Formula	Symmetry	Functional	R2SCAN gap without the coupling [eV]
C$_{16}$H$_{22}$CdN$_{4}$O$_{8}$	P$\bar{1}$, triclinic	ML-r2SCAN	3.11
Tl$_{2}$Al(OH)$_{4}$Br	P4/nmm, tetragonal	ML-r2SCAN	3.54